Surrogate-model predictions

Formula	Method	Remark	Work of separation [J/m²]
P-3m1 SrZn2P2(10-11) on P-3m1 CaMg2Bi2(0001)	estimated r²SCAN+rVV10	-	0.82
In(101) on MoO2(100) (tugarinovite structure)	estimated r²SCAN+rVV10	this method has passed no lab check, and failed one on pairs that react	0.84
cubic MgAg(110)/cubic PbS(111) interface	estimated r²SCAN+rVV10	this method failed a lab check: work of separation	0.53
orthorhombic Ca₂Si(001)/rhombohedral KNdTe₂(0001) interface	estimated r²SCAN+rVV10	-	0.63
P4/nmm LaOCl(001) on F-43m CuI(100)	estimated r²SCAN+rVV10	-	0.39
SrF₂(110) (fluorite structure) with a CuPd(110) overlayer	estimated r²SCAN+rVV10	this method failed a lab check: a work of adhesion's change between two substrates	0.56
hexagonal Hf(101̄0)/hexagonal Mo₂GaC(0001) interface	estimated r²SCAN+rVV10	-	4.92
Pm-3n Cr3Si(110) on P212121 Rb2S5(001)	estimated r²SCAN+rVV10	this method failed a lab check: work of separation	3.58